Estimates from a network trained on simulations:

At the ML-r2SCAN meta-GGA level, the (0001) face of rhombohedral NaZnBi<sub>6</sub> (space group R3m, #160) shows a work function of 3.53 eV.

At the ML-r2SCAN meta-GGA level, the (11-22) face of trigonal MnCoGe (space group P3m1, #156) shows a work function of 4.34 eV.